{"formula": "Hg0.5625Mg0.4375S/Cd0.0625Mg0.9375S0.4375Se0.5625 interface, pseudomorphic on InP(001)", "xc": "ML-HSE06 + spin-orbit coupling", "remark": "this method failed a lab check", "electron barrier from the first layer into the second [eV]": 1.39}
{"formula": "KNb0.75Sb0.25O3/SrTiO3 interface, pseudomorphic on PbHf0.25Ti0.75O3(001)", "xc": "an ML model of a dielectric-dependent hybrid + spin-orbit coupling", "remark": "this method failed a lab check", "hole barrier from the first layer into the second [eV]": -0.49}
{"formula": "UCo5Si3", "sg": "P21/m", "case": "(100) slab", "xc": "ML-r2SCAN", "surface energy [J/m2]": 2.13}
{"formula": "AlAs0.5Sb0.5/InP interface, pseudomorphic on AlAs0.25Sb0.75(001)", "xc": "ML-HSE06 + spin-orbit coupling", "remark": "this method failed a lab check", "hole barrier from the first layer into the second [eV]": 0.30}
{"formula": "TcCl3 bilayer", "xc": "ML-r²SCAN+rVV10", "remark": "this method failed a lab check", "work of separation [J/m²]": 0.226}
{"formula": "CsInBr4", "sg": "P21/c", "xc": "ML-r²SCAN+rVV10", "bulk modulus [GPa]": 10.9}
{"formula": "SrAu3", "sg": "Pnma", "case": "(210) surface", "xc": "ML-r2SCAN", "work function [eV]": 3.50}
{"formula": "CsSr2Nb2VF16", "sg": "P-1", "xc": "ML-r²SCAN+U", "energy of formation [eV/atom]": -3.58}
{"formula": "TiZn/amorphous SiO2 gate stack", "xc": "ML-r2SCAN", "remark": "a learned potential made the glass; this method failed a lab check", "effective work function [eV]": 3.97}
{"formula": "CdTaF7", "sg": "P21/m", "xc": "ML-HSE06", "electronic permittivity": 2.35}
{"formula": "Li7Zr14TiFe2S25", "sg": "R3m", "xc": "ML-r2SCAN", "shear modulus [GPa]": 46.6}
{"formula": "bilayer MoSe2Br2", "xc": "ML-r²SCAN+rVV10", "remark": "this method failed a lab check", "work of separation [J/m²]": 0.240}
{"formula": "Ti4RhBi2", "sg": "I4/mcm", "case": "(112) slab", "xc": "an ML model of the study of adsorption in HSE06+D4 (starting from r²SCAN's structures)", "adsorption energy of O by HSE06+D4 [eV]": -2.94}
{"formula": "Zr3Os3SiSb2", "sg": "P-62m", "case": "(10-11) slab", "xc": "ML-PBEsol", "surface energy [J/m2]": 1.78}
{"formula": "β-Al0.75Ga1.25O3/β-Al1.5In0.5O3 interface, pseudomorphic on β-AlIn0.5Ga0.5O3(010)", "xc": "an ML model of a dielectric-dependent hybrid + spin-orbit coupling", "remark": "this method failed a lab check", "electron barrier from the first layer into the second [eV]": 0.09}
{"formula": "Ca3FeSi2O8", "sg": "Pmc21", "xc": "ML-r²SCAN+U, with HSE06's ε∞", "static permittivity": 9.1}
{"formula": "HgBAsSe", "sg": "R3m", "case": "missing arsenic atom (V_As), in the growth that favours it most", "xc": "ML-r²SCAN+rVV10 with HSE06 band edges", "remark": "further charges may be stable", "formation energy with Fermi level in mid gap [eV]": 2.31}
{"formula": "amorphous In55Fe28Al17 oxide", "xc": "ML-r²SCAN+rVV10", "remark": "a learned potential made the glass", "formation energy [eV/atom]": -2.11}
{"formula": "glassy Se-As-Ti (24 at.% As and 14 at.% Ti, balance Se)", "xc": "ML-r²SCAN+rVV10", "remark": "a learned potential made the glass", "formation energy [eV/atom]": -0.36}
{"formula": "crystalline HfMoC2/amorphous HfO2 gate stack", "xc": "ML-r2SCAN", "remark": "a learned potential made the glass", "unrelaxed work of separation [J/m²]": 1.99}
{"formula": "TeCrO6", "sg": "R3m", "xc": "ML-GW (G0W0@r²SCAN)", "estimated band gap [eV]": 3.30}
{"formula": "ZrTi5N5", "sg": "Cm", "case": "(001) slab", "xc": "ML-r2SCAN", "work function [eV]": 3.26}
{"formula": "Th2Ta2O9", "sg": "C2221", "case": "(110) slab, from the bulk band edges", "xc": "ML-HSE06", "ionization energy [eV]": 7.40}
{"formula": "Hf solute in Ni at 450 K", "xc": "ML-r2SCAN", "free energy of segregation to grain boundaries [eV]": -0.91}